Estimates, from a fitted model

Columns: ML-estimated characteristic Debye temperature [kelvin]; ML-estimated volume per atom [Å³]; ML-estimated Young modulus [GPa]
LaSn4As12: 247 24 75
NaSb12Pt4: 199 25 77
cubic Nb0.9Hf0.1 [Im-3m]: 246 18.5 87
LaP2Pt: 300 20 130
TiTbSb: 251 23 101
Mo3Mn0.4Ga0.6: 422 15.1 280
LiGa4GePS7: 316 21 65
La3Pd20S6: 228 16.8 100